None of the values below was calculated or measured; each is a machine-learned estimate of what the named method would yield. Some random noise has been added.

For AgMg(110) in contact with baddeleyite-structured ZrO2(111) across an interface containing O at an areal density of 8.8 nm^-2 (remark: not checked against measurements), the relaxed separation work (lower of the values for leaving the impurity on the film or on the substrate) expected from ML-r2SCAN is 1.45 J m⁻².
As for Rh(111) on α-silicon nitride-structured Si3N4(0001) with an amount of Mg equivalent to 0.44 ML between them (remark: this method failed its lab check), the work of separation (relaxed, with the impurity staying on whichever surface gives the lower energy) with ML-r²SCAN+rVV10 comes out at 2.5 J m⁻².
At the ML-r2SCAN level, the work of separation after relaxation for a layer of Y(0001) on a substrate of Ta2C(01-11) with 1.50 ML of Si sandwiched between them (remark: not checked against measurements) is 3.07 J m⁻².
Entry for Ni(001) on polar orthorhombic hafnia-structured ZrO2(100) with O at a dose of 5.8e14 cm^-2 between them (remark: this method failed a lab check: a work of adhesion's change between two substrates): ML-r²SCAN+rVV10 interfacial work of separation = 1.5 J m⁻².
